Estimates, from a fitted model

For each compound: ML-estimated thermal conductivity [W/(cm K)]; ML-estimated volume per atom [Å³]; ML-estimated linear thermal expansion coefficient [10⁻⁶/K]
Sc1.2Yb0.8Si2O7 = 0.051 11.95 4.0
K3In3P4O12 = 0.025 15.25 18.8
bismuth antimonide (space group R3m) = 0.09 33.0 12.3
BaCo2SiSe6 = 0.009 23.4 13.1
BaSiGa2Se6 = 0.0065 26.1 11.2
Tl0.9Cs0.1OCl = 0.011 22.0 20.7
Na2AgP = 0.015 21.9 33.7
TmNiAs = 0.054 17.44 12.1
TmMg2Sb2 = 0.030 27.2 13.2
Ca4Eu0.2Gd0.8La3O10 = 0.016 15.37 10.6
CaGaAsO5 = 0.039 12.24 8.6
Zr0.927Hf0.103Se2 = 0.045 25.0 13.9
Sr1.14Be0.86CaTeO6 = 0.022 12.21 10.2
BaCo0.08Al1.92O4 = 0.029 15.05 7.7
Mg2P3Te6 = 0.016 27.5 15.1
ScCrSb = 0.047 19.59 14.4
MgFe4As12 (space group Im-3) = 0.032 16.69 11.5
K3Nd3FeSb3O15 = 0.021 14.15 10.0
BaGeS3 = 0.011 26.7 13.9
ZnSnP1.39As0.61 = 0.037 23.3 7.3
RbZnBi = 0.019 34.7 24.4
Co3Sn0.22In1.78S2 = 0.022 15.92 12.9
KZnBi (space group P4/nmm) = 0.018 31.3 27.1
K4RbVSe6 = 0.0069 32.8 30.0
Cs4PtO4 = 0.008 24.5 25.0
Li3BiS3 = 0.009 19.65 20.6
Tm3Fe5O12 = 0.054 11.62 8.2
KNaSnS2 = 0.009 27.6 25.4
Al0.9Ga0.1As = 0.22 22.6 4.7
MnAsSe3 = 0.034 23.8 13.4
TlYMo2O8 = 0.020 14.92 11.6
Ge4Sb2Te7 = 0.008 28.7 17.6